# Neural-network predictions for known or invented materials

We ran ML-r²SCAN on monoclinic C8H16N4O2 [P21/c] (at T = 300 K) and found that its four-phonon percentage of the total scattering rate of heat-carrying phonons is 21.3.

We ran ML-r²SCAN+rVV10 on NaBiS2 [P21/c] (at 300 K) and found that its four-phonon percentage of the total scattering rate of heat-carrying phonons is 11.8.

When rhombohedral iron vanadium phosphide FeVP6 [R-3] (at T = 300 K) is calculated with ML-r²SCAN+U, the four-phonon percentage of the total scattering rate of heat-carrying phonons is 3.68.

We ran ML-r²SCAN on NdBi2O4I [P4/mmm] (at 300 K) and found that its four-phonon percentage of the total scattering rate of heat-carrying phonons is 13.7.

When monoclinic Na2SiTe3 [P21/c] (at T = 300 K) is calculated with ML-r²SCAN, the four-phonon percentage of the total scattering rate of heat-carrying phonons is 16.6.

We ran ML-r²SCAN on hexagonal TbBO3 [P63cm] (at T = 300 K) and found that its four-phonon percentage of the total scattering rate of heat-carrying phonons is 4.56.

When monoclinic BaZrGe2O7 [C2] (at T = 300 K) is calculated with ML-r²SCAN, the four-phonon percentage of the total scattering rate of heat-carrying phonons is 10.6.

When orthorhombic lanthanum thorium sulfide La2ThS5 [Pnma] (at T = 300 K) is calculated with ML-r²SCAN, the four-phonon percentage of the total scattering rate of heat-carrying phonons is 3.77.

We ran ML-r²SCAN on orthorhombic zinc indium vanadium nitride Zn2InVN4 [Pmn21] (at T = 300 K) and found that its four-phonon percentage of the total scattering rate of heat-carrying phonons is 5.35.

When AlF3 [P4/nmm] (at 300 K) is calculated with ML-r²SCAN, the four-phonon percentage of the total scattering rate of heat-carrying phonons is 14.6.

We ran ML-r²SCAN+rVV10 on monoclinic lead selenide Pb6Se7 [P21/m] (at T = 300 K) and found that its four-phonon percentage of the total scattering rate of heat-carrying phonons is 13.6.

When triclinic TlInBr2Cl2 [P-1] (at T = 300 K) is calculated with ML-r²SCAN+U, the four-phonon percentage of the total scattering rate of heat-carrying phonons is 21.3.

We ran ML-r²SCAN on pyrochlore Nd2Sn2O7 (at T = 300 K) and found that its four-phonon percentage of the total scattering rate of heat-carrying phonons is 8.4.

When rhombohedral strontium manganese gallium oxide Sr2MnGaO5 [R-3m] (at T = 300 K) is calculated with ML-r²SCAN+U, the four-phonon percentage of the total scattering rate of heat-carrying phonons is 10.3.

We ran ML-r²SCAN+U on triclinic FePb2(AsO4)2 [P-1] (at T = 300 K) and found that its four-phonon percentage of the total scattering rate of heat-carrying phonons is 17.6.

When monoclinic bismuth scandium telluride BiSc3Te6 [Cm] (at T = 300 K) is calculated with ML-r²SCAN+rVV10, the four-phonon percentage of the total scattering rate of heat-carrying phonons is 6.8.

We ran ML-r²SCAN on tetragonal NdBi2O4Br [P4/mmm] (at T = 300 K) and found that its four-phonon percentage of the total scattering rate of heat-carrying phonons is 12.0.

We ran ML-r²SCAN+rVV10 on Ca2SnS3 [P-3m1] (at 300 K) and found that its four-phonon percentage of the total scattering rate of heat-carrying phonons is 21.1.

When monoclinic cobalt bismuth sulfide CoBi2S4 [C2/m] (at T = 300 K) is calculated with ML-r²SCAN, the four-phonon percentage of the total scattering rate of heat-carrying phonons is 11.9.

When monoclinic SrZn3H4C2O10 [P21/m] (at T = 300 K) is calculated with ML-r²SCAN, the four-phonon percentage of the total scattering rate of heat-carrying phonons is 25.1.

We ran ML-r²SCAN+U on orthorhombic lithium indium chloride LiInCl4 [Imma] (at T = 300 K) and found that its four-phonon percentage of the total scattering rate of heat-carrying phonons is 13.5.

We ran ML-r²SCAN on hexagonal strontium cobalt nitride Sr6CoN5 [P63/mcm] (at T = 300 K) and found that its four-phonon percentage of the total scattering rate of heat-carrying phonons is 8.0.

When triclinic K2La4CdB2O11 [P-1] (at T = 300 K) is calculated with ML-r²SCAN, the four-phonon percentage of the total scattering rate of heat-carrying phonons is 8.7.

We ran ML-r²SCAN on Zr8Te7H16S [R3m] (at 300 K) and found that its four-phonon percentage of the total scattering rate of heat-carrying phonons is 3.64.